Crystal, Symmetry, System, Method, Remark, Result
ordered SrTe0.75Se0.25, P2/c, -, ML-r²SCAN+rVV10 shifted to the HSE06 gap, -, RI at 589 nm 2.46
Ge1 K2 Te3, P-1, -, ML-r²SCAN + SOC, -, spin splitting of the valence band 0.00 meV
S5 Sm2 Sn1, P-1, -, ML-DFT (r2SCAN), -, mean longitudinal optical phonon energy 31.3 meV
Rh4Ga3Sn, I4/mmm, -, ML-DFT (r2SCAN), -, transverse elastic wave velocity vt 2.36 km/s
In4 O12 Si2 Sn1, Pm, -, ML-DD-r²SCANH with spin-orbit coupling, -, "bandgap difference (lowest direct − fundamental, DD-r2SCANH) 0.071 eV"
B1 O4 Pb1 Tl1, Pnma, -, ML-r²SCAN+U shifted to the HSE06 gap, -, RI at 589 nm 2.17
As1 Ir6 Mg5, Immm, -, ML-DFT (r2SCAN), -, stiffness matrix element C66 101.1 GPa
Li4 P2 Pd1 S8, P-1, -, ML-r²SCAN shifted to the HSE06 gap, -, optical anisotropy Δn in the long-wavelength limit 0.267
Ge2 Hf7 O16, R-3, -, ML-r²SCAN + SOC, -, valence-band spin-splitting coefficient α 0.0000 eV Å
K1 Lu1 S3 Sr1, P21/m, at 300 K, ML-DFT (r2SCAN), -, frequency ω at which the normalized cumulative κL reaches 50% 43.5 cm-1
Be2 Ni1 O3, Imm2, -, ML-DFT (r2SCAN), -, estimated volume deformation potential of the minimum direct band gap 0.73 eV
Bi13 Hf3 Si3 Sn3, Cmcm, -, ML-r²SCAN+rVV10, -, theoretical density 9.8 g cm⁻³
P6 Pd21 Pr2, Fm-3m, -, ML-DFT (r2SCAN), 4f moments left out, total magnetic moment per atom 0.000 μB/atom
YCoGe, P4/nmm, -, ML-DFT-PBEsol, -, elastic modulus 151 GPa
Ga1 O9 Sb3, C2/c, -, ML-GW (G0W0@r²SCAN), -, estimated smallest direct gap including spin–orbit coupling (SOC) 3.32 eV
Au1 Pt3 Sr4, Pmm2, -, ML-DFT (r2SCAN), -, N(EF) 0.286 per eV per atom
C13H14O3S, P-1, at 300 K, ML-DFT (r2SCAN), -, lattice component of thermal diffusivity 0.91 mm²/s
C4 Li3 N4 O2 Re1, P-1, -, ML-DFT (r2SCAN), -, zero-point energy (ZPE) 96 meV atom⁻¹
Cd1 Se1, P63/mmc, -, ML-DFT (r2SCAN), -, band-gap shift per unit pressure 24 meV/GPa
Ba2 Ce1 O4, Pbam, -, ML-DFT (r2SCAN), -, n 2.06
Li6 Sb3 Y1, Immm, -, ML-hybrid DFT (HSE06), -, mean atomic volume 20.9 Å³ per atom
Al1 In2 La1, P4/mmm, -, ML-DFT (r2SCAN), -, "abs. cross section per particle volume (small sphere in water, 700–1350 nm) 3.43 μm²/μm³"
Mo2 O4 Se2 W1, P3m1, V_{O}, ML-DD-RSH-CAM, further charges may be stable, (0/−1) acceptor level below the conduction band 0.44 eV
Bi1 Ca1 Li1, F-43m, -, ML-r²SCAN+rVV10, -, high-frequency edge of the phonon DOS 301 cm-1